Surrogate-model predictions

We ran ML-predicted r²SCAN+rVV10 on a Pm-3m PrCd(110)/P4/mmm TaRu(111) stack and found that its work of separation is 3.4 J/m².
When a F-43m GaP(100)/Fd-3m Si(100) stack is calculated with ML-predicted r²SCAN+rVV10, the work of separation is 2.4 J/m².
When a Pm-3m YbIn(110)/P-62m Pd2Ge(10-10) stack is calculated with ML-predicted r²SCAN+rVV10, the work of separation is 2.7 J/m².
When a Fm-3m RbH(110)/Pnma YCuS2(100) stack is calculated with ML-predicted r²SCAN+rVV10, the work of separation is 0.6 J/m².
When a Cmcm ScGe(010)/P-1 CaGe2O5(100) stack is calculated with ML-predicted r²SCAN+rVV10 (remark: this method failed a lab check: work of separation), the work of separation is 2.1 J/m².
When a Fd-3m ScNi2(111)/P63/mmc Ta4AlC3(0001) stack is calculated with ML-predicted r²SCAN+rVV10, the work of separation is 4.9 J/m².
When a P4/mcc TaTe4(100)/P63/mmc TiSe(10-10) stack is calculated with ML-predicted r²SCAN+rVV10, the work of separation is 1 J/m².
When a Pm-3m Sc3InN(110)/Pnma SrRuO3(100) stack is calculated with ML-predicted r²SCAN+rVV10, the work of separation is 3.2 J/m².
When a Fm-3m TbN(100)/I-42d CdSnAs2(110) stack is calculated with ML-predicted r²SCAN+rVV10, the work of separation is 0.7 J/m².
We ran ML-predicted r²SCAN+rVV10 on a Cmcm NiB(111)/Im-3m W(110) stack and found that its work of separation is 4.8 J/m².
We ran ML-predicted r²SCAN+rVV10 on a P-31m Ta2N(10-10)/R-3m KYS2(10-14) stack (remark: this method failed a lab check: work of separation) and found that its work of separation is 1.3 J/m².
We ran ML-predicted r²SCAN+rVV10 on a Pbcn V2C(111)/Pbcn AlTaO4(010) stack (remark: this method failed a lab check: work of separation) and found that its work of separation is 2.2 J/m².
When Fm-3m YP(100) on P-3m1 Ag2F(10-10) is calculated with ML-predicted r²SCAN+rVV10, the work of separation is 1.8 J/m².
We ran ML-predicted r²SCAN+rVV10 on a P4/mbm V3B2(110)/I4/mmm MoSi2(101) stack and found that its work of separation is 4.5 J/m².
We ran ML-predicted r²SCAN+rVV10 on P-62m Pd2Si(10-10) on P-3m1 HfS2(0001) (remark: this method failed a lab check: work of separation) and found that its work of separation is 0.8 J/m².
We ran ML-predicted r²SCAN+rVV10 on a Fm-3m SnF3(100)/F-43m TiPtGe(100) stack and found that its work of separation is 1.1 J/m².
We ran ML-predicted r²SCAN+rVV10 on P63/mmc TiSe(10-10) on Fm-3m Rb2Se(111) (remark: this method failed a lab check: work of separation) and found that its work of separation is 0.2 J/m².
When an I4/mcm AgAuF4(110)/F-43m ScPtSb(110) stack is calculated with ML-predicted r²SCAN+rVV10, the work of separation is 2.8 J/m².
We ran ML-predicted r²SCAN+rVV10 on the Cu(001)/Ni2B(101) (CuAl2 type) interface (remark: this method has passed no lab check, and failed one on pairs that react) and found that its work of separation is 3.9 J/m².
When a Fd-3m YRh2(111)/R-3m Pt3Te4(0001) stack is calculated with ML-predicted r²SCAN+rVV10, the work of separation is 2 J/m².
We ran ML-predicted r²SCAN+rVV10 on a Pa-3 PdSb2(100)/Pm-3m LaCd(100) stack and found that its work of separation is 2.2 J/m².
When a Pbcn V2C(110)/Fm-3m TiC(100) stack is calculated with ML-predicted r²SCAN+rVV10, the work of separation is 3.6 J/m².
When an I4/mmm HfH2(101)/I41/amd TiO2(112) stack is calculated with ML-predicted r²SCAN+rVV10 (remark: this method failed a lab check: work of separation), the work of separation is 1.5 J/m².
We ran ML-predicted r²SCAN+rVV10 on the Ag(001)/AlN(11−20) (wurtzite type) interface (remark: this method failed its lab check) and found that its work of separation is 1.2 J/m².
We ran ML-predicted r²SCAN+rVV10 on a Pm-3m NdHg(110)/Pnma NiGe(101) stack and found that its work of separation is 2.5 J/m².
We ran ML-predicted r²SCAN+rVV10 on a P63/mmc Ru(10-11)/F-43m GaSb(110) stack (remark: this method failed a lab check: work of separation) and found that its work of separation is 2.8 J/m².
We ran ML-predicted r²SCAN+rVV10 on a Pm-3m ScPd3(111)/Fm-3m NiSi2(110) stack and found that its work of separation is 3.2 J/m².
We ran ML-predicted r²SCAN+rVV10 on a P4/mmm CoPt(101)/Pnma Sr2Si(100) stack (remark: this method failed a lab check: work of separation) and found that its work of separation is 1.5 J/m².
When a R-3c AlF3(0001)/P212121 BeO2H2(101) stack is calculated with ML-predicted r²SCAN+rVV10, the work of separation is 1.2 J/m².
When Fm-3m Al(110) on Pa-3 PdAs2(110) is calculated with ML-predicted r²SCAN+rVV10, the work of separation is 1.9 J/m².
We ran ML-predicted r²SCAN+rVV10 on NiAl(110) on Li-ended LiAlO2(101) (γ-LiAlO2 structure) (remark: this method failed a lab check: a work of adhesion's change between two substrates) and found that its work of separation is 0.9 J/m².
When F-43m GaAs(100) on P-42m AgIn5Se8(001) is calculated with ML-predicted r²SCAN+rVV10, the work of separation is 1 J/m².